Surrogate-model predictions

crystal  method  remark  ideal work of separation (W_sep) [J/m²]
NdMg2 (100)/Sr2TiO4 (001) interface  ML-predicted r2SCAN+rVV10  this method failed a lab check: work of separation  1.5
AgGaSe2 (101)/monoclinic Ga2O3 (100) interface  ML-predicted r2SCAN+rVV10  -  0.4
Bi2S3 (100)/Bi2SiO5 (110) interface  ML-predicted r2SCAN+rVV10  -  0.4
PtSn2 (111)/TiO2 (101) [P4_2/mnm] interface  ML-predicted r2SCAN+rVV10  this method failed a lab check: work of separation  0.7
LaPt2 (100)/Ru (10-10) interface  ML-predicted r2SCAN+rVV10  -  3.7
C2/m Ni3Sn4(100) on Cmcm InI(001)  ML-predicted r2SCAN+rVV10  this method failed a lab check: work of separation  1.2
Pm-3n Nb3Ge(100) on P4/mbm RbAlF4(001)  ML-predicted r2SCAN+rVV10  this method failed a lab check: work of separation  0.3
Au (111)/AlAs (111)A interface  ML-predicted r2SCAN+rVV10  this method failed a lab check: work of separation  1.9